Estimates, from a fitted model

Columns: ML-estimated volume per atom [Å³]; ML-estimated thermal conductivity [W/(m K)]; ML-estimated bulk modulus [GPa]; ML-estimated Young modulus [GPa]
VPd, 14.1 36 191 237
Tl<sub>2</sub>SnBr<sub>6</sub>, 32 0.48 17.3 22.3
Mn<sub>0.5</sub>Zn<sub>0.5</sub>FeCaO<sub>4</sub> (#62), 11.1 2.3 159 177
Gd0.4Sm0.6ScO3, 12.7 2.1 173 221
Li<sub>9</sub>In<sub>3</sub>Ni<sub>3</sub>Ru<sub>2</sub>O<sub>16</sub>, 9.6 2.7 122 152
Gd<sub>5</sub>Cd<sub>5</sub>Al<sub>12</sub>Ta<sub>4</sub>Pb<sub>6</sub>, 21 10 84 128
SmSi3Ru5, 15.0 11 199 238
Na<sub>10</sub>Ag<sub>6</sub>Sn<sub>3</sub>, 25 10 27.8 31.7
Tb<sub>2</sub>Ir<sub>2</sub>S<sub>2</sub>O<sub>5</sub>, 13.8 5.5 151 161
Ba<sub>2</sub>SrSi<sub>4</sub>Al<sub>2</sub>O<sub>14</sub> (#121), 13.9 2.0 94 122
Tb<sub>2</sub>P<sub>2</sub>Ru, 19.8 7.9 111 151
HoCuTi<sub>2</sub>O<sub>8</sub>, 11.4 2.3 149 174
Sm<sub>3</sub>RhC, 23 2.1 76 82
Ca2MgF6, 12.7 4.8 81 97
Cr<sub>2</sub>HgAsH<sub>5</sub>O<sub>3</sub>, 11.6 1.5 37.6 50.0
CsK<sub>0.2</sub>Li<sub>0.8</sub>NiC<sub>4</sub>N<sub>4</sub>, 18.3 1.8 23.3 32.4
KZnFeP<sub>2</sub>O<sub>8</sub>, 13.1 3.1 64 89
Cd<sub>4</sub>Si<sub>6</sub>Cl<sub>6</sub>O<sub>13</sub>, 15.9 2.6 54 71
W<sub>0.75</sub>Ti<sub>0.25</sub>, 15.9 65 252 278
Sc2CrGe5B2 (P4/mbm), 14.7 11 124 193
KW<sub>4</sub>O<sub>5</sub>F, 13.1 3.4 145 173
BaBAuO<sub>4</sub> (#37), 15.0 3.0 63 65
BaH<sub>4</sub>(FO)<sub>2</sub>, 10.7 1.4 33.7 43.7
Fe3Ir2ClO9, 11.7 6.8 171 155